At the ML-r2SCAN level, melt-quenched amorphous Si–La–Al–O–N (20.9 at.% Si, 13.5 at.% La, 4.3 at.% Al, 47.2 at.% O and 14.1 at.% N) (remark: a learned potential made the glass) shows an energy of formation (E<sub>form</sub>) of -2.79 eV atom⁻¹.
At the ML-r2SCAN level, amorphous La47Si30Al23 oxide (remark: a learned potential made the glass) shows an energy of formation (E<sub>form</sub>) of -3.39 eV atom⁻¹.
At the ML-r2SCAN level, melt-quenched amorphous Si–Mg–La–O (31.1 at.% Si, 1.7 at.% Mg, 1.4 at.% La and 65.9 at.% O) (remark: a learned potential made the glass) shows an energy of formation (E<sub>form</sub>) of -2.95 eV atom⁻¹.
At the ML-r2SCAN level, melt-quenched amorphous Si–Y–Al–O–N (30.6 at.% Si, 5 at.% Y, 2.7 at.% Al, 39.5 at.% O and 22.2 at.% N) (remark: a learned potential made the glass) shows an energy of formation (E<sub>form</sub>) of -2.28 eV atom⁻¹.
At the ML-r2SCAN level, amorphous As39La33Al28 oxynitride with 11% N (remark: a learned potential made the glass) shows an energy of formation (E<sub>form</sub>) of -2.73 eV atom⁻¹.
According to ML-r2SCAN+D3, melt-quenched amorphous GeAsSe (atomic ratio Ge:As:Se = 16:18:66) (remark: a learned potential made the glass) has an energy of formation (E<sub>form</sub>) of -0.10 eV atom⁻¹.
At the ML-r2SCAN+D3 level, amorphous Ge18Sb12Se70 (remark: a learned potential made the glass) shows an energy of formation (E<sub>form</sub>) of -0.15 eV atom⁻¹.
According to ML-r2SCAN+D3, melt-quenched amorphous AsSbS (atomic ratio As:Sb:S = 7:15:78) (remark: a learned potential made the glass) has an energy of formation (E<sub>form</sub>) of -0.02 eV atom⁻¹.
According to ML-r2SCAN+D3, melt-quenched amorphous GaGeTeSe (atomic ratio Ga:Ge:Te:Se = 10:18:14:58) (remark: a learned potential made the glass) has an energy of formation (E<sub>form</sub>) of -0.21 eV atom⁻¹.
According to ML-r2SCAN+D3, melt-quenched amorphous PbTe (atomic ratio Pb:Te = 28:72) (remark: a learned potential made the glass) has an energy of formation (E<sub>form</sub>) of -0.17 eV atom⁻¹.
According to ML-r2SCAN, amorphous Y53La30Ti11Sb6 oxide (remark: a learned potential made the glass) has an energy of formation (E<sub>form</sub>) of -3.40 eV atom⁻¹.
According to ML-r2SCAN+D3, melt-quenched amorphous GaSeS (atomic ratio Ga:Se:S = 9:20:71) (remark: a learned potential made the glass) has an energy of formation (E<sub>form</sub>) of -0.05 eV atom⁻¹.
At the ML-r2SCAN level, amorphous As91Sc9 oxynitride with 23% N (remark: a learned potential made the glass) shows an energy of formation (E<sub>form</sub>) of -1.59 eV atom⁻¹.
At the ML-r2SCAN level, melt-quenched amorphous Si–Y–Mg–O (16.9 at.% Si, 15.4 at.% Y, 5.3 at.% Mg and 62.3 at.% O) (remark: a learned potential made the glass) shows an energy of formation (E<sub>form</sub>) of -3.31 eV atom⁻¹.
At the ML-r2SCAN level, melt-quenched amorphous Ta–La–Ga–O (16.9 at.% Ta, 13 at.% La, 3.3 at.% Ga and 66.8 at.% O) (remark: a learned potential made the glass) shows an energy of formation (E<sub>form</sub>) of -3.18 eV atom⁻¹.
According to ML-r2SCAN+D3, melt-quenched amorphous GeSiAsSe (atomic ratio Ge:Si:As:Se = 24:6:13:57) (remark: a learned potential made the glass) has an energy of formation (E<sub>form</sub>) of -0.16 eV atom⁻¹.
At the ML-r2SCAN level, melt-quenched amorphous La–Si–O (19.4 at.% La, 17.2 at.% Si and 63.4 at.% O) (remark: a learned potential made the glass) shows an energy of formation (E<sub>form</sub>) of -3.39 eV atom⁻¹.
According to ML-r2SCAN+D3, melt-quenched amorphous AsTeSe (atomic ratio As:Te:Se = 31:22:47) (remark: a learned potential made the glass) has an energy of formation (E<sub>form</sub>) of 0.03 eV atom⁻¹.
According to ML-r2SCAN, amorphous As80Sr20 oxide (remark: a learned potential made the glass) has an energy of formation (E<sub>form</sub>) of -2.05 eV atom⁻¹.
According to ML-r2SCAN+D3, amorphous Te28S25Cr15Se32 (remark: a learned potential made the glass) has an energy of formation (E<sub>form</sub>) of -0.19 eV atom⁻¹.
According to ML-r2SCAN+D3, melt-quenched amorphous GaGeSe (atomic ratio Ga:Ge:Se = 4:29:67) (remark: a learned potential made the glass) has an energy of formation (E<sub>form</sub>) of -0.20 eV atom⁻¹.
At the ML-r2SCAN+D3 level, melt-quenched amorphous GaSiAs (atomic ratio Ga:Si:As = 43:34:23) (remark: a learned potential made the glass) shows an energy of formation (E<sub>form</sub>) of -0.40 eV atom⁻¹.
According to ML-r2SCAN, melt-quenched amorphous Si–La–O–N (23.3 at.% Si, 14.9 at.% La, 47.6 at.% O and 14.2 at.% N) (remark: a learned potential made the glass) has an energy of formation (E<sub>form</sub>) of -2.80 eV atom⁻¹.
At the ML-r2SCAN level, melt-quenched amorphous Al–Si–O–N (21.6 at.% Al, 16.3 at.% Si, 55.8 at.% O and 6.2 at.% N) (remark: a learned potential made the glass) shows an energy of formation (E<sub>form</sub>) of -2.80 eV atom⁻¹.